# A fitted model's guesses for materials that may not exist

Calculations on Be3CdTe4 (P-43m) with ML-DFT-r2SCAN yield a high-frequency dielectric constant ε_∞ (r2SCAN) of 7.1.
With ML-DFT-r2SCAN, we obtain for Zr10Al2NiS17 (Cm) a plasma energy of 1.3 eV.
With ML-DFT-r2SCAN, we obtain for melt-quenched amorphous Ba15Se47Al38 (remark: a learned potential made the glass) a zero-frequency dielectric constant of 12.
With ML-r2SCAN+U on a learned potential's paths, we obtain for interstitial Ag (Ag_i) diffusion in Ta2CoNiAg2O8 (C2) (ion charge: 1, path: the easiest) a migration energy ΔE_m of 0.2 eV.